Estimates from a network trained on simulations

## Bi4Co2Sm3 (C2/m), (2 0 -1)-oriented surface
ML-DFT (r2SCAN) results
surface energy σ: 0.61 J m⁻²

## CaF12MgW2 (P-4)
ML-r2SCAN+U results
electron effective mass: 18.8 m₀